| Crystal | Space group | Theory | Result |
|---|---|---|---|
| Fe2Ni6SnRh2 | C2/m | ML-r2SCAN | plasma frequency 4.24 eV |
| ScFe₃Ag₅Bi₆Rh₅ | No. 186 | ML-r2SCAN | plasma frequency 2.18 eV |
| Sc6P2Te3S | C2/m | ML-r2SCAN | plasma frequency 2.77 eV |
| Y₂AgAs₂ | No. 12 | ML-r2SCAN | plasma frequency 2.07 eV |
| Sr₈PdNi₂ | No. 12 | ML-r2SCAN+rVV10 | plasma frequency 2.01 eV |
| Mn₃Co₄Sb | No. 139 | ML-r2SCAN | plasma frequency 3.15 eV |
| Nb5Zn4InRh4 | Cmmm | ML-r2SCAN | plasma frequency 3.31 eV |
| Ba2Er6Zn15Ag16 | P4/mmm | ML-r2SCAN | plasma frequency 4.04 eV |
| TaAl₂Co₂Rh₅ | No. 123 | ML-r2SCAN | plasma frequency 3.07 eV |
| Ca2Pd4AgSn3 | P-4m2 | ML-r2SCAN | plasma frequency 4.84 eV |
| SrScSn | No. 129 | ML-r2SCAN | plasma frequency 0.91 eV |
| Ca₃IrZn₂ | No. 62 | ML-r2SCAN | plasma frequency 2.39 eV |
| La4Y4AlIn2 | P-1 | ML-r2SCAN | plasma frequency 1.60 eV |
| Ta₃Ti₂Co₃Si₁₀ | No. 127 | ML-r2SCAN | plasma frequency 2.33 eV |
| Sr₂LaCu₂ | No. 127 | ML-r2SCAN | plasma frequency 2.32 eV |
| Nb₄RhNi | No. 216 | ML-r2SCAN | plasma frequency 2.91 eV |
| AgAu2Sn2 | P4/mmm | ML-r2SCAN | plasma frequency 6.98 eV |
| SiNi₇GeH | No. 139 | ML-r2SCAN | plasma frequency 3.32 eV |
| NdCo2Al | C2/m | ML-r2SCAN | plasma frequency 2.52 eV |
| Bi₂MnSeO₈ | No. 65 | ML-r2SCAN+U | plasma frequency 1.93 eV |
| Zr₉Mn₂Al₈FePd₁₆ | No. 160 | ML-r2SCAN | plasma frequency 2.73 eV |
| TaHf₄C₅ | No. 71 | ML-r2SCAN | r2SCAN plasma frequency 4.84 eV |
| ZnGa₁₂NiAg₃Pt | No. 69 | ML-r2SCAN | plasma frequency 5.91 eV |
| Zr₂PRuPt₅W₅ | No. 99 | ML-r2SCAN | plasma frequency 3.77 eV |
| Co8Ni6IrPt | P1 | ML-r2SCAN | plasma frequency 4.66 eV |
| CaMg₅Au₆ | No. 10 | ML-r2SCAN | plasma frequency 6.84 eV |
| LaHfPd2 | P63cm | ML-r2SCAN | plasma frequency 3.05 eV |
| Mg5Pd6Cu | Immm | ML-r2SCAN | plasma frequency 6.09 eV |
| Al₃ZnW₂C₄ | No. 8 | ML-r2SCAN | plasma frequency 3.13 eV |
| Ti₈Fe₄Co₉Ir₂₇ | No. 15 | ML-r2SCAN | plasma frequency 2.28 eV |
| Fe5Co3Ni3Os5 | R-3m | ML-r2SCAN | plasma frequency 3.41 eV |
| Mg₅Zr₃In | No. 193 | ML-r2SCAN | plasma frequency 2.51 eV |